1. HgHfO₃ [#167]: ML-r²SCAN G-modulus 81 GPa
2. AcAu₂In [#225], neutral Vac_In, In-rich: ML-r²SCAN E_form 1.29 eV
3. cubic gallium nitride (110)/chalcopyrite silver aluminum telluride (001) interface: ML-r2SCAN+rVV10 (remark: this method failed a lab check) interfacial work of separation 0.90 J m-2
4. interface between platinum silicide and amorphous hafnium oxide: ML-r²SCAN (remark: a learned potential made the glass; this method failed a lab check) metal gate effective work function 4.15 eV
5. Bi7CrSb24S48 [P-1]: ML-r2SCAN+rVV10 effective mass (holes) 4.2 mₑ
6. PtZrO₄ [#115], Cᵢ: an ML model of the study of a defect (r2SCAN, against HSE06's band edges) (remark: further charges may be stable) defect formation energy at mid-gap under the most favorable growth conditions 4.68 eV
7. non-crystalline In₀.₇₆Zn₀.₂Ge₀.₀₄O₁.₄₂: ML-r²SCAN (remark: a learned potential made the glass) εs 15.4
8. CaMn3C4 [P63/mmc], (10-11) surface: ML-GGA-PBEsol surface energy σ 1.82 J m-2
9. GaZr₂MoN₅ [#1], (011̄)-oriented surface: ML-r²SCAN ionization energy 4.09 eV
10. platinum(100)/1L-WSi₂N₄: ML-r2SCAN+rVV10 rigid work of separation 0.59 J m-2
11. PbHfO3/Ca0.5Pb0.5SnO3 on PbZr0.5Sn0.5O3(001): an ML model of a dielectric-dependent hybrid+SOC (remark: this method failed a lab check) Ec(second layer) - Ec(first layer) -0.51 eV
12. ZnAl₁₂ [#148], (213̄1)-oriented surface: ML-r²SCAN surface energy σ 0.94 J m-2